Rough figures, taken from calculations and perturbed at random.

Estimated lowest energy found relative to the nearest pair (charge -1, 4.55 Å apart) for the N_O–Al_In center in cubic indium sesquioxide (approximate r2SCAN meta-GGA): about -0.4 eV.
Turning to Ni on β-Ga2O3(100) (remark: this method failed its lab check), the approximate r2SCAN with HSE06 band edges hole barrier amounts to 3.78 eV.
Approximate r2SCAN+rVV10 puts the work of separation for I4/mmm SrGa4(101) on Pm-3m MgAg(111) at about 2.10 J/m².
The short answer is that the approximate HSE06 hybrid DFT binding energy (positive if they attract) (between neutral defects) for N on Si's site next to S on Si's site in diamond cubic Si (Fd-3m) is 2.5 eV.
For the energy relative to the main interface site (in place of Si, in the interior of Si) of P replacing Ge or Si at the interface between Si0.5Ge0.5 and the Si(111) substrate (1.95×10¹⁴ cm⁻²) (remark: the alloy is an ordered stand-in), approximate r2SCAN meta-GGA yields 0.0 eV.
Approximate PBE0 predicts the binding energy (positive if they attract) (Hf_In(+1) + N_O(+2) → Hf_In–N_O(+3)) for the N_O–Hf_In center in bixbyite indium sesquioxide (Ia-3, no. 206) (remark: Hf_In–N_O(+3) has rearranged away from the named sites) to be -0.66 eV.
In approximate r2SCAN meta-GGA, the segregation energy (from the interior of Si0.75Ge0.25) associated with Pb replacing Ge or Si at the interface between Si0.75Ge0.25 and the Si(001) substrate (1.69×10¹⁴ cm⁻²) (remark: the alloy is an ordered stand-in) is about -0.02 eV.
For Y in Ru at 700 K, the free energy of segregation to grain boundaries expected from approximate r2SCAN meta-GGA is -1.16 eV.
